## Mn3S4 (space group #152)
ML-r²SCAN results
electron-phonon resistivity at 300 K: 162 μΩ·cm

## Na4Sc9Cr3C4 (space group P21/m)
ML-r²SCAN results
electron-phonon resistivity at 300 K: 65 μΩ·cm

## TaNbS4 (space group R3m)
ML-r²SCAN results
electron-phonon resistivity at 300 K: 129 μΩ·cm

## InCu14Ag2Pt4 (space group I-4m2)
ML-GGA-PBEsol results
electron-phonon resistivity at 300 K: 5 μΩ·cm